Estimated by a model fitted to DFT

Formula	Case	Theory	Result
hexagonal GaN	nearest-neighbor V_N–Liᵢ pair	ML-predicted HSE	complex binding energy (positive means attraction) for (V_N–Liᵢ)[+2] from V_N[+1] + Liᵢ[+1] -0.19 eV
3C-SiC	He hopping between interstitial positions, q = +2	surrogate r²SCAN	migration barrier 2.04 eV